Estimates for ideal, clean interfaces

1. anti-ThCr2Si2-type Gd$_{2}$BiO$_{2}$(101)/hexagonal ZrB$_{2}$(11$\bar{2}$0) interface: ML-estimated r2SCAN+rVV10 ideal work of separation 1.85 J/m2